At the ML-r²SCAN+U level, Tl3Fe3Ru2O12 in P3c1 shows an electron effective mass m* of 0.95 m_0.